Properties predicted by machine learning for materials that may not exist.

MgAuCuO₄ [P4₁22], absolute temperature 300 K | ML-r²SCAN+U | lattice thermal conductivity κ_l in the absence of isotopic disorder: 14 W/m-K
ahlfeldite (NiSeO₃·2H₂O), absolute temperature 300 K | ML-r²SCAN+U | lattice thermal conductivity κ_l in the absence of isotopic disorder: 3.1 W/m-K
NaScBr₄ [P2₁/c], temperature: 300 | ML-r2SCAN | Tr(κ_L)/3 of the isotopically pure material at room temperature (BTE, r2SCAN functional): 0.5 W/m-K
InGa₁₄FeAg₁₆O₃₂ [P1̄], temperature: 300 | ML-r2SCAN | Tr(κ_L)/3 of the isotopically pure material at room temperature (BTE, r2SCAN functional): 9 W/m-K
YScTe₃ [Cmc2₁], absolute temperature 300 K | ML-r²SCAN+rVV10 | lattice thermal conductivity κ_l in the absence of isotopic disorder: 2.7 W/m-K
Ta10Si3Ge2O35 [P2/c], at 300 K | ML-r2SCAN | lattice thermal conductivity κ_l in the absence of isotopic disorder: 7 W/m-K
BaSr₃Zn₂Te₆ [Ima2] | ML-r2SCAN | Tr(κ_L)/3 of the isotopically pure material at room temperature (BTE, r2SCAN functional): 0.8 W/m-K
Gd₂Sc₃CuO₈ [Pmmn], absolute temperature 300 K | ML-r2SCAN | lattice thermal conductivity κ_l in the absence of isotopic disorder: 4 W/m-K
Na3Bi2V3O12 [C2/c], temperature: 300 | ML-r2SCAN | Tr(κ_L)/3 of the isotopically pure material at room temperature (BTE, r2SCAN functional): 1.0 W/m-K
CaCdSi₂P₄ [C2] | ML-r²SCAN+rVV10 | Tr(κ_L)/3 of the isotopically pure material at room temperature (BTE, r2SCAN functional): 2.1 W/m-K
Cs₄NaSnWO₃F₉ [R3m], absolute temperature 300 K | ML-r2SCAN | lattice thermal conductivity κ_l in the absence of isotopic disorder: 0.7 W/m-K
Cs₃Ce₂US₆ [C2/m], temperature: 300 | ML-r²SCAN+rVV10 | Tr(κ_L)/3 of the isotopically pure material at room temperature (BTE, r2SCAN functional): 2.7 W/m-K
Na2HVO4·H2O [P-1], at 300 K | ML-r2SCAN | lattice thermal conductivity κ_l in the absence of isotopic disorder: 1.6 W/m-K
Mg₅ZnO₆ [C2/m] | ML-r2SCAN | Tr(κ_L)/3 of the isotopically pure material at room temperature (BTE, r2SCAN functional): 19 W/m-K
ordered Rb₀.₅Li₀.₅F [C2/c], absolute temperature 300 K | ML-r2SCAN | lattice thermal conductivity κ_l in the absence of isotopic disorder: 1.3 W/m-K
ordered GeSe₀.₅Te₀.₅ [Pmc2₁] | ML-r²SCAN+rVV10 | Tr(κ_L)/3 of the isotopically pure material at room temperature (BTE, r2SCAN functional): 2.2 W/m-K
KInP₂ [P2₁], absolute temperature 300 K | ML-r²SCAN+rVV10 | lattice thermal conductivity κ_l in the absence of isotopic disorder: 2.1 W/m-K
KTlRe₂O₈ [P1̄], absolute temperature 300 K | ML-r²SCAN+rVV10 | lattice thermal conductivity κ_l in the absence of isotopic disorder: 0.6 W/m-K
SrCuSi₂O₆ [I4₁/acd], absolute temperature 300 K | ML-r2SCAN | lattice thermal conductivity κ_l in the absence of isotopic disorder: 2.1 W/m-K
C8H12O2 [P21], at 300 K | ML-r²SCAN+rVV10 | lattice thermal conductivity κ_l in the absence of isotopic disorder: 2.0 W/m-K
PtAsP [P2₁3] | ML-r2SCAN | Tr(κ_L)/3 of the isotopically pure material at room temperature (BTE, r2SCAN functional): 49 W/m-K
LiCaUS₄ [Imma] | ML-r2SCAN | Tr(κ_L)/3 of the isotopically pure material at room temperature (BTE, r2SCAN functional): 4 W/m-K
HgGa2Se3 [C2/m], at 300 K | ML-r²SCAN+rVV10 | lattice thermal conductivity κ_l in the absence of isotopic disorder: 1.9 W/m-K
Mg3In2Se6 [R3], at 300 K | ML-r2SCAN | lattice thermal conductivity κ_l in the absence of isotopic disorder: 4 W/m-K